Calculated results with some random noise added

monoclinic HfO2, C_O-In_Hf complex / approximate HSE06 / neutral complex dissociation energy 2.56 eV
wurtzite AlN (space group P63mc), complex of the N monovacancy and Si substituting for Al at nearest-neighbour separation / approximate HSE06 / neutral binding energy 2.01 eV
wurtzite GaN, F_N substitution next to In in place of one Ga atom / approximate HSE06 / neutral-state association energy 0.75 eV
HfSiO4 (space group I41/amd), interstitial H atom in the first coordination shell of La occupying one Hf site / approximate HSE06 / neutral-state association energy 5.9 eV
HfZrO4 (space group Pc), La on Zr's site next to Ta on Hf's site, an ordered alloy / approximate HSE06 / binding energy of the complex formed via La_Zr(-1) + Ta_Hf(0) → La_Zr–Ta_Hf(-1) -0.11 eV
sapphire (Al2O3), substitutional Zn on the Al site with Y at a site normally held by Al as its nearest neighbour / approximate HSE06 / binding energy (positive if they attract) (Y_Al(0) + Zn_Al(-1) → Y_Al–Zn_Al(-1)) 0.03 eV